# A fitted model's guesses for possibly hypothetical materials

When AgCdAsO4 [Fdd2] is calculated with ML-r2SCAN, the hole effective mass mp* is 4 m0.
We ran ML-r2SCAN+U on tetragonal Ca2Mo4O7S [I4_1/amd] and found that its hole effective mass mp* is 4 m0.
We ran ML-r2SCAN on monoclinic Al8H32LiNa7 [P2_1/c] and found that its hole effective mass mp* is 4 m0.
When rhombohedral CdKS2SeY [R3m] is calculated with ML-HSE06 with spin-orbit coupling where it matters, averaged at 300 K, over all directions, the average hole effective mass (HSE06) is 0.8 m0.
When CaSnS2 [Pmc21] is calculated with ML-r2SCAN, the hole effective mass mp* is 0.27 m0.
We ran ML-r2SCAN+rVV10 on monoclinic CoFeLi3S4 [Cm] and found that its hole effective mass mp* is 4 m0.
When C18H24Cl4I2S8 [C2/m] is calculated with ML-r2SCAN+rVV10, the hole effective mass mp* is 5 m0.
When SnF4 [I4/mmm] is calculated with ML-r2SCAN+rVV10, the hole effective mass mp* is 4 m0.
We ran ML-r2SCAN on Tl2MgPu2O7 [I4/mmm] and found that its hole effective mass mp* is 5 m0.
We ran ML-r2SCAN on trigonal F6LiRu [P-31c] and found that its hole effective mass mp* is 20 m0.
We ran ML-r2SCAN+rVV10 on monoclinic Ag2Cl7K2Li3 [C2/m] and found that its hole effective mass mp* is 2.9 m0.
We ran ML-r2SCAN+rVV10 on orthorhombic C3N3H3Br3 [Pnma] and found that its hole effective mass mp* is 3.0 m0.
When rhombohedral Co6Mn6O25U2 [R3] is calculated with ML-r2SCAN+U, the hole effective mass mp* is 9 m0.
We ran ML-r2SCAN on InSbWS7 [C2/m] and found that its hole effective mass mp* is 1.2 m0.
We ran ML-r2SCAN+rVV10 on C22H24CuN6O10 [P-1] and found that its hole effective mass mp* is 22 m0.
We ran ML-r2SCAN on trigonal F6LiTcTl [P-31c] and found that its hole effective mass mp* is 13 m0.